Machine-learning estimates (not simulated directly):

formula; theory; remark; result
Cr3Ga on AlN(10-10); ML-DFT (r2SCAN); -; specific interfacial energy 2.93 J/m^2
amorphous SiO₂ with a LaMn overlayer; ML-DFT (r2SCAN); a learned potential made the glass; unrelaxed work of separation 2.32 J/m^2
amorphous Al₀.₇La₀.₃O₁.₅/GaN interface; ML-r2SCAN with hybrid band edges; "a learned potential made the glass; this method failed a lab check"; ΔE_c (Al₀.₇La₀.₃O₁.₅ relative to GaN) 2.28 eV
tungsten containing dissolved chlorine at 850 kelvin; ML-DFT (r2SCAN); -; free energy change per solute atom on segregation from the bulk to grain boundaries -2.77 eV